amorphous Si0.77K0.12P0.11O1.875; ML-r2SCAN+rVV10 (remark: a learned potential made the glass); E: 50.5 GPa
HgCa3Te4 in C2; ML-HSEsol; high-frequency dielectric constant: 6.87
CdSn(GdO3)2 in R-3, No. 148; ML-DD-r2SCANH with spin-orbit coupling; predicted E_gap: 5.20 eV
TeMoW2O9 in Cc, No. 9; ML-DFT-HSE06; high-frequency dielectric constant: 5.71
TiCo6As4 in P-6m2, No. 187; ML-DFT-r2SCAN; predicted E_gap: 0.00 eV
ordered Cs1.5K0.5Po in P-4m2, No. 115; ML-r2SCAN+rVV10; hole eff. mass: 3.8 m₀
Sn3O2 in P2/m, No. 10; ML-r2SCAN, quasi-harmonic to first order; r2SCAN-calculated average linear thermal expansivity at T = 300 K: 13.0 10⁻⁶/K
YGe2Pd8 in C2/m, No. 12; ML-DFT-r2SCAN; unscreened plasma frequency: 3.86 eV
Sr6Cu2Al in Immm, No. 71; ML-DFT-r2SCAN; unscreened plasma frequency: 1.84 eV
K(110) on Zr-ended CaZrO3(010) (orthorhombic perovskite structure); ML-r2SCAN+rVV10 (remark: this method failed a lab check); interface separation energy: 0.59 J m⁻²
ThNBr in R-3m; ML-r2SCAN, quasi-harmonic to first order; r2SCAN-calculated average linear thermal expansivity at T = 300 K: 12.0 10⁻⁶/K
amorphous Ga21Sb27Te52; ML-DFT-r2SCAN (remark: a learned potential made the glass); εs: 28.4
Ti2CoN in P63/mmc, No. 194, (0001) face; ML-RPBE; DFT-RPBE adsorption energy E_ads of N: -2.10 eV
RbLiPbO3 in C2/c; ML-DFT-HSE06; predicted E_gap: 2.65 eV
NiMo2O7 in C2/c; ML-DFT-HSE06; predicted E_gap: 3.52 eV
BaSr3N2Br2 in P1, No. 1; ML-DFT-r2SCAN; hole eff. mass: 13.7 m₀